ML-r2SCAN predicts that a (10-10) slab of NH4VBr3 (space group P63) has a filled surface states above valence top of 0.293 eV.
ML-r2SCAN gives the (11-20) surface of Lu3OF7 (space group P6/m) a filled surface states above valence top of 0.414 eV.
ML-r2SCAN predicts that the (110) surface of MgGeO3 (space group C2/c) has a filled surface states above valence top of 0.293 eV.
ML-r2SCAN gives the (11-1) surface of ErBiO4 (space group C2/c) a filled surface states above valence top of 0.376 eV.
ML-r2SCAN gives the (100) surface of Ca3Nb2O8 (space group Cmce) a filled surface states above valence top of 0.372 eV.
ML-r2SCAN gives a (101) slab of TaSc3O7 (space group Cmcm) a filled surface states above valence top of 0.168 eV.
ML-r2SCAN gives the (10-11) surface of RaGeO3 (space group R-3m) a filled surface states above valence top of 0.197 eV.
ML-r2SCAN+rVV10 gives a (1-11) slab of Sn3MnSr5Te3S6 (space group P1) a filled surface states above valence top of 0.263 eV.
ML-r2SCAN+rVV10 gives a (100) slab of GaRa3FrTe4BrCl (space group Pnma) a filled surface states above valence top of 0.220 eV.
ML-r2SCAN+rVV10 gives a (10-11) slab of Ba3Se2S (space group P-3m1) a filled surface states above valence top of 0.266 eV.
ML-r2SCAN predicts that a (110) slab of half-Heusler NiYSb has a filled surface states above valence top of 0.180 eV.
ML-r2SCAN gives the (010) surface of Fe2Te3O12 (space group Pbcn) a filled surface states above valence top of 0.65 eV.
ML-r2SCAN+U gives a (001) slab of NiY2BaO5 (space group Immm) a filled surface states above valence top of 0.165 eV.
ML-r2SCAN+rVV10 predicts that the (010) surface of K3AgHgSb2 (space group Pc) has a filled surface states above valence top of 0.199 eV.
ML-r2SCAN+rVV10 predicts that a (01-13) slab of ZnLi2S2 (space group P3m1) has a filled surface states above valence top of 0.247 eV.
ML-r2SCAN gives the (101) surface of GeNdCuS3 (space group Pnma) a filled surface states above valence top of 0.361 eV.
ML-r2SCAN gives a (101) slab of CaSrGe (space group Pnma) a filled surface states above valence top of 0.149 eV.
ML-r2SCAN gives a (310) slab of SnSc2O5 (space group Cmc21) a filled surface states above valence top of 0.497 eV.
ML-r2SCAN gives a (31-1) slab of Zr2BaF10 (space group C2/c) a filled surface states above valence top of 0.401 eV.
ML-r2SCAN+rVV10 predicts that a (010) slab of GaYCa2Te5 (space group Cmc21) has a filled surface states above valence top of 0.528 eV.
ML-r2SCAN predicts that a (100) slab of InYSr2O5 (space group Cmc21) has a filled surface states above valence top of 0.354 eV.
ML-r2SCAN predicts that a (11-2) slab of CsTaAs2O8 (space group C2/m) has a filled surface states above valence top of 0.78 eV.
ML-r2SCAN+U predicts that the (001) surface of FeAsO4 (space group Cmmm) has a filled surface states above valence top of 0.294 eV.
ML-r2SCAN predicts that a (30-1) slab of ordered CuBSe0.5S1.5 (space group C2) has a filled surface states above valence top of 0.213 eV.